Surrogate-model predictions

| crystal | symmetry | case | method | binding energy (positive if they attract) (La_Zr(-1) + S_O(+2) → La_Zr–S_O(+1)) [eV] |
|---|---|---|---|---|
| monoclinic ZrO2 | P21/c | nearest-neighbour pair of the La-on-Zr substitution and the S_O substitutional defect | ML-HSE06 | 0.84 |